Estimated by a model fitted to DFT

[surrogate r2SCAN+rVV10] KAgO(101) [I4/mmm]/MoTe2(0001) [P63/mmc] stack: work of separation (WoS) = 0.2 J m⁻²